Learned estimates of DFT results for materials that may not exist

Task: estimate the ML-r²SCAN result for Rh2B [P31m].
Answer: ρ(300 K) 42.1 uOhm cm

Task: estimate the ML-r²SCAN result for Ti4GeN3 [No. 194].
Answer: ρ(300 K) 31.9 uOhm cm

Task: estimate the ML-r²SCAN result for CaPtAl11 [No. 12].
Answer: ρ(300 K) 14.2 uOhm cm

Q: What does ML-r²SCAN give for LaMg3Hf12C4N12 [No. 229]?
A: The ρ(300 K) is 20.5 uOhm cm.

Task: estimate the ML-PBEsol result for InPd2Sn [No. 225].
Answer: ρ(300 K) 14.1 uOhm cm

Task: estimate the ML-r²SCAN result for Ti7In3N11 [No. 147].
Answer: ρ(300 K) 90 uOhm cm

Task: estimate the ML-r²SCAN result for NiPdAs2 [P4/nmm].
Answer: ρ(300 K) 26.1 uOhm cm

Q: What does ML-PBEsol with spin–orbit coupling give for Hf5Ta3Co3Sb3As4 [No. 1]?
A: The ρ(300 K) is 105 uOhm cm.